A fitted model's guesses for possibly hypothetical materials:

| Compound | Symmetry | Case | Method | Result |
|---|---|---|---|---|
| CsKSb | Pnma | - | ML-r2SCAN+rVV10 | κL (avg., isotopically pure, 300 K, r2SCAN-BTE) 0.4 W/mK |
| Cs4CdSb2 | R-3m | temperature: 300 | ML-r²SCAN | κL (avg., isotopically pure, 300 K, r2SCAN-BTE) 0.5 W/mK |
| AgBi5Se8 | Fm-3m | - | ML-r²SCAN | κL (avg., isotopically pure, 300 K, r2SCAN-BTE) 0.6 W/mK |
| SrCa2B6O12 | P-6 | - | ML-r²SCAN | κL (avg., isotopically pure, 300 K, r2SCAN-BTE) 2.3 W/mK |
| Ga5As3S3 | Pmm2 | temperature: 300 K | ML-r²SCAN | κL (isotopically pure) 13 W/mK |
| K6Np2ScTi3S12 | P-3 | - | ML-r2SCAN+rVV10 | κL (avg., isotopically pure, 300 K, r2SCAN-BTE) 2.3 W/mK |
| Ra2Ag2SbP | P-6m2 | temperature: 300 K | ML-r2SCAN+rVV10 | κL (isotopically pure) 1.9 W/mK |
| IrSbSe | Pca21 | - | ML-r²SCAN | κL (avg., isotopically pure, 300 K, r2SCAN-BTE) 17 W/mK |
| Ra3Sc2In2Cu2Ge2S14 | I-4 | temperature: 300 | ML-r2SCAN+rVV10 | κL (avg., isotopically pure, 300 K, r2SCAN-BTE) 0.9 W/mK |
| MgTiNi2Bi2 | R3m | at 300 K | ML-r²SCAN | κL (isotopically pure) 7 W/mK |
| MnSnGeO5 | C2/c | - | ML-r²SCAN | κL (avg., isotopically pure, 300 K, r2SCAN-BTE) 4 W/mK |
| CuPaO2 | P63/mmc | temperature: 300 K | ML-r2SCAN+U | κL (isotopically pure) 16 W/mK |
| CdSO3·H2O | P212121 | at 300 K | ML-r²SCAN | κL (isotopically pure) 1.1 W/mK |
| Ba4ScNbO8 | Cmmm | - | ML-r²SCAN | κL (avg., isotopically pure, 300 K, r2SCAN-BTE) 4 W/mK |
| Y2Hf3Sn5C30 | P23 | temperature: 300 | ML-r²SCAN | κL (avg., isotopically pure, 300 K, r2SCAN-BTE) 1.0 W/mK |
| CsTaW6S14 | P-6 | temperature: 300 | ML-r²SCAN | κL (avg., isotopically pure, 300 K, r2SCAN-BTE) 10 W/mK |